The following values are all machine-learning estimates of the named functional's results, rather than calculations or measurements. Some random noise has been added.

Result for the Cl_i defect at an interface site in the TaB2 (AlB2 type)/Si(110) stack (remark: an idealized interface), estimated r²SCAN level, segregation energy: -1.00 eV.
Going by estimated r²SCAN, the dopant segregation energy for interstitial Zr at the Au2Ga (relaxed from COD 1510410)/Si(001) interface (remark: an idealized interface) should be -2.6 eV.
At the estimated r²SCAN level, the segregation energy (best interface site versus semiconductor bulk, negative values favour pile-up) for As on a host lattice site at the interface of Si(111) with an overlayer of Ti3Rh5 (remark: an idealized interface) is about -0.4 eV.
System: the Ti2Pd3/Si(001) heterointerface hosting N occupying one Si site (remark: an idealized interface); functional: estimated r²SCAN; bulk-to-interface transfer energy (dopant energy at the best interface site minus that in the semiconductor): about -2.8 eV.
Note on CaSi on Ge(001) with an extra vanadium atom between lattice sites at the interface (remark: an idealized interface): interfacial dopant segregation energy with estimated r²SCAN is about -2.4 eV.
This section concerns an interface between Co and Si(001) containing an extra F atom between lattice sites (remark: an idealized interface), whose best-site segregation energy (interface minus semiconductor interior) in estimated r²SCAN is -1.69 eV.
Going by estimated r²SCAN, the segregation energy per dopant atom for S occupying one Si site at the Si(001) face beneath a layer of LaZn4 (remark: an idealized interface) should be -3.6 eV.
Density functional theory with estimated r²SCAN puts the interfacial segregation energy for As on a host lattice site at the junction of Nb3Ga and Si(111) (remark: an idealized interface) at -0.7 eV.
Within estimated r²SCAN, the bulk-to-interface segregation energy for Mo3Si on Ge(110) with a single Nb interstitial at the interface (remark: an idealized interface) comes to about -3.8 eV.
Within the estimated r²SCAN approximation, the dopant segregation energy (best interface site relative to the semiconductor interior, negative if the interface is preferred) for an interstitial Co atom at the interface that Si(110) forms with PtGe2 (remark: an idealized interface) takes the value about -1.23 eV.
Next is a single Nb interstitial where Ta3Au meets Si(110) (remark: an idealized interface), where estimated r²SCAN puts the dopant segregation energy (best interface site relative to the semiconductor interior, negative if the interface is preferred) at about -2.4 eV.
